Estimates for ideal, clean interfaces

[ML-r2SCAN+rVV10] Pm-3m TiRu(111) on P63/mmc Pt2B(0001): work of separation = 4.1 J/m²
[ML-r2SCAN+rVV10] orthorhombic Sr₃GeO(100) covered by tetragonal TaO₂(100) (remark: this method failed a lab check: work of separation): work of separation = 1.16 J/m²
[ML-r2SCAN+rVV10] tetragonal ZnP₂(001) covered by cubic NiMnSb(100) (remark: this method failed a lab check: work of separation): work of separation = 1.75 J/m²
[ML-r2SCAN+rVV10] tetragonal WB(001) covered by tetragonal TiAl(001): work of separation = 5.72 J/m²
[ML-r2SCAN+rVV10] orthorhombic Zn₂SnO₄(010) [spinel (110)] covered by tetragonal Mo₃B₂(201) (remark: this method failed a lab check: work of separation): work of separation = 3.18 J/m²
[ML-r2SCAN+rVV10] tetragonal InGaP₂(112) [zincblende (110)] covered by cubic MgAu(110) (remark: this method failed a lab check: work of separation): work of separation = 1.28 J/m²
[ML-r2SCAN+rVV10] P63/mmc Zr(0001) on Cccm SrGa2Te4(010) (remark: this method failed a lab check: work of separation): work of separation = 1.44 J/m²
[ML-r2SCAN+rVV10] double perovskite Ca₃WO₆(101̄) covered by bcc Nb(110) (remark: this method failed a lab check: work of separation): work of separation = 2.28 J/m²
[ML-r2SCAN+rVV10] P6/mmm TiB2(10-12) on Pm-3m LaSn3(100): work of separation = 2.47 J/m²
[ML-r2SCAN+rVV10] tetragonal Hf₂Ge(101) covered by tetragonal TiH₂(101): work of separation = 2.32 J/m²
[ML-r2SCAN+rVV10] P63/mmc AgCoO2(10-10) on P42/mnm MnO2(110): work of separation = 0.93 J/m²
[ML-r2SCAN+rVV10] fcc Ni(110) covered by cubic Ir₃Ge₇(110): work of separation = 3.59 J/m²